Within ML-r2SCAN+rVV10, YCuTe2(001) surface (P-421m, No. 113) is found to have an ionization potential (IP) of 5.2 eV.
Within ML-r2SCAN, In3Co (I-42m, No. 121) is found to have a G of 31 GPa.
Within ML-PBEsol, SiNi8As4W2 (Pmn21) is found to have a predicted VBM–CBM gap of 0.0 eV.
a Ti3Sb/amorphous SiO2 gate stack was studied in ML-r2SCAN (remark: a learned potential made the glass; this method failed a lab check), where its metal gate effective work function equals 4.0 eV.
Within ML-r2SCAN+rVV10 with HSE06 band edges, Ca3GeO (121) contacted by Pt3Si (10-1) (remark: this method failed a lab check) is found to have an n-type Schottky barrier height of 0.9 eV.
Within ML-HSE06, BaRhIrP2 (I-4m2) is found to have a predicted VBM–CBM gap of 0.0 eV.
the 3C-SiC (001)–Ni interface was studied in ML-r2SCAN with HSE06 band edges (remark: this method failed a lab check), where its n-type Schottky barrier height equals 0.7 eV.
Within ML-r2SCAN, LiZr3Ni2N (Fd-3m, No. 227) is found to have a G of 76 GPa.
LiCaGdO3 (Cmcm, No. 63) was studied in ML-r2SCAN, where its hole eff. mass equals 2.5 m_0.
the 3C-SiC (110)–ErGa3 interface was studied in ML-r2SCAN, where its energy per unit interface area equals 1.9 J/m².
Mg6Hg3Te11S2 (Cc, No. 9) was studied in ML-r2SCANh, where its optical dielectric constant equals 7.2.
the CdTe (001)–WB interface was studied in ML-r2SCAN, where its energy per unit interface area equals 1.9 J/m².
Within ML-r2SCAN+rVV10 with HSE06 band edges, carbon replacing arsenic (C_As) in Ba3Al3As5 (R-3c, No. 167) (remark: further charges may be stable) is found to have a (1+/0) thermodynamic transition level above the valence band edge of 0.1 eV.
Within ML-r2SCAN+rVV10, Tl2PtSiS4 (I4/mcm, No. 140) is found to have a m_e* of 0.4 m_0.
scandium disilicate (P2/c, No. 13) was studied in ML-r2SCAN, where its static k value equals 11.
Ce2TeS2 (P-3m1) was studied in ML-r2SCAN+rVV10, where its hole eff. mass equals 16 m_0.
CuAuIn (P63/mmc, No. 194) was studied in ML-r2SCAN, where its formation energy per atom equals -0.1 eV atom⁻¹.
CrUN2 (Pnma, No. 62) was studied in ML-r2SCAN, where its predicted VBM–CBM gap equals 0.0 eV.
The (01-1) surface of Mn3SiSe5 (P-1) was studied in ML-r2SCAN+rVV10, where its surface formation energy equals 0.5 J/m².
Within ML-r2SCAN+D4, CsSc4Bi2Te9 (Fm-3m, No. 225) is found to have a G of 13 GPa.
Within ML-r2SCAN+U+rVV10, Ni3Ge3V2O12 (C2/m, No. 12) is found to have a G of 84 GPa.
I4/mmm WSi2(001) on F-43m ZnTe(110) was studied in ML-r2SCAN+rVV10 (remark: this method failed a lab check), where its work of separation W_sep equals 1.0 J/m².
a film of LaBO3 (011) on As2Se3 (010) was studied in ML-r2SCAN+rVV10 (remark: this method failed a lab check), where its work of separation W_sep equals 0.4 J/m².
Cs12Gd3Er9S8O24 (Cmc21, No. 36) was studied in ML-r2SCAN (remark: 4f levels left out), where its predicted VBM–CBM gap equals 2.2 eV.
the In0.125Ga0.875As0.375P0.625/SiGe (Ge fraction 0.5) heterojunction, (001) orientation, at the in-plane lattice constant of GaAs0.5P0.5 was studied in ML-HSE06 + SOC (remark: this method failed a lab check), where its conduction band discontinuity ΔE_c (positive if higher in Si0.5Ge0.5) equals -0.4 eV.
Within ML-r2SCAN+rVV10 with HSE06 band edges, fluorine replacing sulfur (F_S) in antimony oxysulfide (P-1, No. 2) (in the growth that favours it most) (remark: further charges may be stable) is found to have a formation energy for E_F in the middle of the band gap of 0.1 eV.
RbIr2 (I-4m2, No. 119) was studied in ML-PBEsol, where its electrical resistivity at 300 K equals 36 μΩ-cm.
Na2MnSnSe4 (I-4, No. 82) (at 300 K) was studied in ML-r2SCAN, where its isotopically pure κ_ph equals 1.3 W/m-K.
A neutral vacancy on the oxygen sublattice (V_O) in CuGeSiO5 (P21/m, No. 11) (O-rich) was studied in ML-r2SCAN+U, where its ΔE_f equals 3.6 eV.
Within ML-r2SCAN+rVV10, CdInGaTeS3 (P-1, No. 2) is found to have a formation energy per atom of -0.7 eV atom⁻¹.
Within ML-r2SCAN, Rh solute in Pt at 600 K is found to have an intergranular segregation free energy of 0.1 eV.
the 6H-SiC (000-1)–TiB interface was studied in ML-r2SCAN with HSE06 band edges (remark: this method failed a lab check), where its n-type Schottky barrier height equals 0.7 eV.